crystal; space group; method; interband ε_2 averaged over 800–2500 nm
gallium tin selenide (GaSnSe3); Cmc21; ML-r²SCAN+rVV10; 2.4
Ti3Ni2V; P63/mmc; ML-r2SCAN meta-GGA; 46.4
lutetium chromium fluoride (Lu2CrF4); I4/mmm; ML-r²SCAN+U; 0.8
Ta2Nb3Ru intermetallic; Cmmm; ML-r2SCAN meta-GGA; 48.8
calcium zinc silicide (CaZn3Si); Imma; ML-r2SCAN meta-GGA; 25.7
Pd6Pt5Al; Immm; ML-r2SCAN meta-GGA; 66.6
La7Bi8Pd8S; C2; ML-r²SCAN+rVV10; 20.2
ordered VSi2.5Ge2.5; Cmcm; ML-r2SCAN meta-GGA; 26.5
Ra3LaB24; P4/mmm; ML-r2SCAN meta-GGA; 4.5
calcium ruthenium germanide (CaRu2Ge2); I4/mmm; ML-r2SCAN meta-GGA; 25.5
Rh2In2Ga intermetallic; P4/mbm; ML-r2SCAN meta-GGA; 18.0
BaMg2AgIn intermetallic; I4mm; ML-r2SCAN meta-GGA; 32.0